# Output of a DFT surrogate for materials that may not exist (not simulated directly)

SrPd₄Mg₆ [P6̄m2, #187] was studied in ML-DFT-r2SCAN, where its ratio of absorption cross-section to particle volume for a small sphere suspended in water at wavelengths of 700 to 1350 nm equals 2.73 μm²/μm³.
Rb3TlSe2 [R-3c] was studied in ML-r²SCAN+rVV10, where its in-plane electron effective mass m*ab equals 1.03 m₀.
Within ML-r²SCAN with HSE06 band edges, iridium at the nitrogen position in zinc-blende aluminum nitride (remark: further charges may be stable) is found to have a (0/1+) charge transition level below the CBM of 2.19 eV.
La₂AgAu [Pmn2₁, #31] was studied in ML-DFT-r2SCAN, where its −Re(ε)/Im(ε) at a wavelength of 633 nm equals 0.62.
Sr₂Mg₂₄ScV₂Ge₂ [F4̄3m, #216] was studied in ML-DFT-r2SCAN, where its Im ε_inter at ħω = 1.5 eV equals 36.1.
Within ML-DFT-r2SCAN, Ba₂MgUO₆ [P2₁/c, #14] is found to have a strongest IR peak position of 533 1/cm.
Within ML-DFT-r2SCAN, Mg₂HfO₄(001) surface [P4₁22, #91] is found to have an isotropic part of the surface stress tensor (positive for tension) of 0.78 N/m.
Hf₆RhRu [I4/mmm, #139] was studied in ML-DFT-r2SCAN, where its E_coh with spin-orbit coupling equals 6.40 eV per atom.